Machine-learning estimates, not calculations

α-quartz GeO2, interstitial Sb (Sb_i) diffusion, net charge +5; ML-estimated DFT (r2SCAN); migration barrier: 1.67 eV